Estimates, from a fitted model

For each compound: ML-estimated band gap energy [electron volts]; ML-estimated room-temperature thermal conductivity [W/mK]
Tl2Rh0.25In0.75GaTe4: 0.72, 0.367
AgCs2P3Se6: 1.82, 0.56
Na0.8Li1.2O: 5.50, 8.3
Rb1.56Ni0.67Ti7.33O16: 2.56, 1.99
Ba0.75Li0.5GePbS4: 2.43, 0.61
RuSi0.64Ge0.36: 0.25, 6.9
R-3m Co3Sn0.7In1.3S2: 0.33, 2.62
R-3 Ni0.85Mn0.15PdO3: 1.15, 6.4